compound, symmetry, method, predicted band gap [eV]
monoclinic Ag₃GaSnO₅, "C2/m, #12", ML-HSE, 1.63
triclinic In₇Hg₇Se₇I, "P1, #1", ML-HSE, 0.26
trigonal K₃Mg₂CoF₉, "P-3m1, #164", ML-HSE, 5.31
monoclinic In₃₁SbSe₃₂S₁₆, "Cm, #8", ML-HSEsol, 1.92
tetragonal In₂BAlAs₄, "P-4, #81", ML-HSE, 1.36
triclinic Rb₄WO₅, "P-1, #2", ML-HSE, 4.39
MgBeTe2, Pmc21, ML-HSE, 2.86
Li4YMgP3, R3m, ML-HSE, 1.30
hexagonal MnVN₂, "P6₃/mmc, #194", ML-HSE, 0.04
Cs16Ag8Ga7IF48, I4/m, ML-HSEsol, 1.50
BaAlGaO4, P21/c, ML-HSE, 5.43
MnAs2O6, P21/c, ML-HSE, 3.43